Calculated results with some random noise added

monoclinic HfO2 in #14, W-Y pair (WHf–YHf) | approximate HSE06 | binding energy (positive if they attract) (W_Hf(+1) + Y_Hf(-1) → W_Hf–Y_Hf(0)) 0.41 eV
zinc-blende ZnSe in F-43m, Al on Zn's site next to a vacancy of Se | approximate HSE06 (remark: the host may rearrange around Al_Zn–v_Se(-1)) | binding energy (positive if they attract) (Al_Zn(+1) + v_Se(0) + 2 e⁻ → Al_Zn–v_Se(-1)) 1.1 eV
HfZrO4 in Pc, C on O's site next to Si on Hf's site, an ordered alloy | approximate HSE06 | binding energy (positive if they attract) (C_O(-2) + Si_Hf(0) → C_O–Si_Hf(-2)) 0.78 eV
GaN, In-vacancy pair (InGa–VN) | approximate HSE06 | binding energy (positive if they attract) (In_Ga(0) + v_N(+1) → In_Ga–v_N(+1)) 0.61 eV
diamond (C), Be–vacancy pair (BeC–VC) | approximate HSE06 | binding energy (positive if they attract) (Fermi level at mid-gap) 3.82 eV
beta-Si3N4 in P63/m, Mg on Si's site next to Si on N's site | approximate HSE06 | binding energy (positive if they attract) (Mg_Si(-1) + Si_N(+1) → Mg_Si–Si_N(0)) 2.82 eV
θ-Al2O3, aluminum–oxygen divacancy (VAl–VO) | approximate HSE06 | binding energy (positive if they attract) (v_Al(-2) + v_O(+2) → v_Al–v_O(0)) 3.42 eV
4H-SiC, Be-F pair (BeSi–FC) | approximate HSE06 | binding energy (positive if they attract) (Be_Si(-2) + F_C(+1) → Be_Si–F_C(-1)) 3.03 eV
β-Ga2O3, Be-vacancy pair (BeGa–VGa) | approximate HSE06 (remark: Be_Ga–v_Ga(-4) may not be converged; Be_Ga–v_Ga can rearrange into a lower defect; v_Ga can rearrange into a lower defect) | binding energy (positive if they attract) (Be_Ga(-1) + v_Ga(-3) → Be_Ga–v_Ga(-4)) -0.6 eV
zinc-blende ZnS in F-43m, Na on Zn's site next to Na on Zn's site | approximate HSE06 | binding energy (positive if they attract) (between neutral defects) 1.26 eV
2H-WSe2, Mo-vacancy pair (MoW–VSe) | approximate HSE06 | binding energy (positive if they attract) (between neutral defects) -0.22 eV
CdTe, Na-P pair (NaCd–PTe) | approximate HSE06 | binding energy (positive if they attract) (Na_Cd(-1) + P_Te(-1) + h⁺ → Na_Cd–P_Te(-1)) 0.93 eV
2H-MoS2 in #194, Se-H pair (Se_S–H_i) | approximate HSE06 | binding energy (positive if they attract) (Se_S(0) + H_i(0) → Se_S–H_i(0)) 0.25 eV
ZnTe, vacancy-H pair (V_Zn–H_i) | approximate HSE06 | binding energy (positive if they attract) (Fermi level at the valence band's top) 1.08 eV
zinc-blende SiGe in F-43m, interstitial O next to interstitial O, an ordered alloy | approximate HSE06 | binding energy (positive if they attract) (O_i(0) + O_i(0) → O_i–O_i(0)) 0.39 eV
wurtzite AlN in P63mc, Mg on Al's site next to Mg on Al's site | approximate HSE06 | binding energy (positive if they attract) (Fermi level at mid-gap) -0.6 eV